According to ML-DFT (r2SCAN), Co1 Si2 Sn1 in P4/mmm, No. 123 has a plasma frequency of 5.94 eV.
At the ML-r²SCAN, from the Fermi surface level, Au2 H1 Pd3 in Imm2, No. 44 shows a mean plasma frequency of 5.58 eV.
At the ML-DFT (r2SCAN) level, Be2 Ce1 Ge2 in I4/mmm, No. 139 shows a plasma frequency of 3.32 eV.
At the ML-DFT (r2SCAN) level, Ga4 Sc3 Y1 in Pmma, No. 51 shows a plasma frequency of 3.17 eV.
At the ML-DFT (r2SCAN) level, Ir1 Pd2 Sc3 Sn3 in P-62m, No. 189 shows a plasma frequency of 3.11 eV.
According to ML-DFT (r2SCAN), Ag1 Cu1 Sn1 Zr1 in F-43m, No. 216 has a plasma frequency of 3.50 eV.
According to ML-DFT (r2SCAN), CaSr2Sn6 in P6/mmm has a plasma frequency of 4.87 eV.
At the ML-DFT (r2SCAN) level, LaZn7Sn2P2 in I4/mmm shows a plasma frequency of 4.48 eV.
At the ML-DFT (r2SCAN) level, Ca1 La3 Zn3 in Cmmm, No. 65 shows a plasma frequency of 2.52 eV.
According to ML-DFT (r2SCAN), Ni4 Sn2 Y1 in I4/mcm, No. 140 has a plasma frequency of 3.46 eV.
At the ML-DFT (r2SCAN) level, Ba8RhPt2Au in P2/m shows a plasma frequency of 1.83 eV.
At the ML-DFT (r2SCAN) level, Al2 S3 Y1 in Pmc2_1, No. 26 shows a plasma frequency of 2.39 eV.